Rough figures, taken from calculations and perturbed at random

Compound	System	Method	Remark	Result
β-Si3N4	C on the N site next to Mg at a Si site	approximate HSE06	C_N–Mg_Si(+3) can rearrange into a lower defect; C_N–Mg_Si can rearrange into a lower defect	Fermi-level-dependent binding energy at the valence band's top 1.59 eV
Si-I	nearest-neighbor pair of a carbon atom at an interstitial site and gallium substituting for silicon	approximate HSE06	-	binding energy (positive if they attract) (Ga_Si(-1) + C_i(+1) → Ga_Si–C_i(0)) 0.82 eV